Estimates from a network trained on simulations for real and hypothetical materials:

## a-Se0.58Ge0.28Sb0.14
ML-HSE06 results
remark: a learned potential made the glass
predicted band gap (tail states excluded): 1.99 eV

## amorphous Ti64Y20Si16 oxide
ML-r²SCAN results
remark: a learned potential made the glass
ΔEf: -3.07 eV per atom

## monoclinic Ca3In2Te7Pb2 [P2_1]
ML-r2SCAN+rVV10 results
predicted bandgap energy: 1.06 eV

## alpha-bismuth tetratitanate, substitutional fluorine impurity at the oxygen site (F_O)
ML-r2SCAN with HSE06 band edges results
remark: further charges may be stable
(1+/0) charge transition level above the VBM: 3.54 eV

## film of Zr2Ag on AlGaN2 (000-1)
ML-r2SCAN with HSE06 band edges results
remark: this method failed a lab check
φBn: 1.14 eV

## orthorhombic BaO3 [Aea2], (100)-oriented surface, from the bulk band edges
ML-HSE06 results
E_vac − E_VBM: 4.89 eV

## Sc10Ge6C [P-31m]
ML-r²SCAN results
plasma frequency ωp: 1.62 eV

## cubic AlRuMnTa [F-43m]
ML-r²SCAN results
bulk modulus K: 205 GPa

## tetragonal Pd9FeHf2 [P4/mmm], (102)-oriented surface
ML-r²SCAN results
work function Φ: 4.53 eV

## tetragonal Be8Mg2B2S25 [P4mm]
ML-HSE06 results
ε∞: 4.52

## ML WSSe (S side down)/Ti3C2Cl2
ML-r2SCAN+rVV10 results
unrelaxed W_sep: 0.29 J/m2

## a-Co0.52P0.33B0.15
ML-r²SCAN results
remark: a learned potential made the glass
mass per unit volume: 6.59 g cm⁻³